Rough figures, taken from calculations and perturbed at random.

Estimated n-type Schottky barrier for ZnSe (110) [F-43m] contacted by Ni3Ge (110) [Pm-3m] (remark: this method failed a lab check: a barrier's change between two metals on one substrate) (approximate r2SCAN+rVV10 with HSE06 band edges): about 0.8 eV.
The short answer is that the approximate r2SCAN with HSE06 band edges n-type Schottky barrier for FeB4/4H-SiC (0001) (remark: this method failed its lab check) is 0.22 eV.
Using approximate r2SCAN with hybrid band edges, we find that the conduction band discontinuity (Hf0.9Be0.1O1.9 relative to MoSe2) for monolayer MoSe2 with an a-Hf0.9Be0.1O1.9 overlayer (remark: a learned potential made the glass; this method failed its lab check) is about 2.10 eV.
As for AgAlTe2 (101) [I-42d] contacted by Nb2C (100) [Pnma] (remark: this method failed a lab check: a barrier's change between two metals on one substrate), the n-type Schottky barrier with approximate r2SCAN+rVV10 with HSE06 band edges comes out at 0.62 eV.
We report the approximate r2SCAN+rVV10 with HSE06 band edges n-type Schottky barrier for the ZrN (100)/monolayer WSSe (Se side down) contact (remark: this method failed a lab check: a barrier's change between two contacts, against spectra) as about 0.58 eV.
What does approximate r2SCAN with HSE06 band edges give for the n-type Schottky barrier of LaPd5/InAlAs2 (001) (remark: this method failed its lab check)? 0.98 eV.
In this work, the n-type Schottky barrier for Hf2Si/Ge (110) at the approximate r2SCAN with HSE06 band edges level is about 0.7 eV.
